# ML estimates (not simulated directly)

MgVO4 (P21/c) was studied in ML-HSE, where its electronic dielectric constant equals 3.19.